Machine-learning estimates, not calculations

| compound | theory | remark | work of separation W_sep [J/m2] |
|---|---|---|---|
| ScAuSn(100)/PrOCl(001) | ML-predicted r²SCAN+rVV10 | - | 0.45 |
| P63/mmc Pt2B(0001) on Pnma CaSnO3(001) | ML-predicted r²SCAN+rVV10 | this method failed a lab check: work of separation | 1.95 |
| P6/mmm HfB2(0001) on P63/mmc Zn(0001) | ML-predicted r²SCAN+rVV10 | - | 3.42 |
| ZrRh3(100)/SrPd2(111) | ML-predicted r²SCAN+rVV10 | - | 2.53 |
| Ti2N(110)/BaSe3(100) | ML-predicted r²SCAN+rVV10 | this method failed a lab check: work of separation | 4.38 |
| Cu(111)/NdHg(100) | ML-predicted r²SCAN+rVV10 | - | 2.47 |
| P-3m1 PtSe2(0001) on Pmc21 AlInN2(110) [wurtzite (10-10)] | ML-predicted r²SCAN+rVV10 | this method failed a lab check: work of separation | 0.63 |
| Re(0001) on a CoSi2(110) (fluorite structure) substrate | ML-predicted r²SCAN+rVV10 | this method has passed no lab check, and failed one on pairs that react | 4.59 |
| ScPt3(110)/Ti5Te4(110) | ML-predicted r²SCAN+rVV10 | - | 2.38 |
| Ti3O(0001)/AlN(10-10) | ML-predicted r²SCAN+rVV10 | this method failed a lab check: work of separation | 3.6 |
| I4/mcm Mo2B(001) on Pm-3m YPt3(110) | ML-predicted r²SCAN+rVV10 | - | 4.99 |
| P4/mbm Hf3Si2(110) on R-3 Mo3Te4(01-12) | ML-predicted r²SCAN+rVV10 | - | 2.33 |